1. Cu2ZrCrO4 in P-3m1, absolute temperature 300 K: ML-r2SCAN+U phononic part of the thermal conductivity 22.3 W/m·K
2. Hf3V2Ga6 in Pmmn: ML-r2SCAN ΘD 378 K
3. YGe in P6_3/mmc: ML-r2SCAN+rVV10 volume-specific absorption cross-section σ_abs/V of a small sphere in H₂O (400–700 nm) 13.7 μm²/μm³
4. CrSnTiO6 in P4_2nm: ML-r2SCAN+U vibrational Helmholtz energy A_vib at 200 K 64.4 meV atom⁻¹
5. Rh3Ga16 in Ccce: ML-r2SCAN ε2^inter(0.75 eV) 53
6. VW5Ni2 in P-4m2: ML-r2SCAN ρ × λ (best axis) 12.4 ×10⁻¹⁶ Ω m²
7. CaPtIr in F-43m: ML-r2SCAN ε2^inter(1 eV) 45.5
8. Rb2ReClO8 in F-43m: ML-r2SCAN highest thickness-shear piezoelectric coupling K² 3.6 %
9. ScHfIrPtSb2(0001) surface in P3m1, from the bulk band edges: ML-HSE06 electron affinity (EA) 2.98 eV
10. CeY3Al2 in C2/c: ML-r2SCAN ε2^inter(2 eV) 18.5
11. Na2LiSi6B3O18 in I4_1/acd: ML-r2SCAN stiffness matrix element C12 67 GPa
12. AlGaAs2 (110)/YSn3 interface: ML-r2SCAN with HSE06 band edges (remark: this method failed a lab check) p-type barrier height 0.84 eV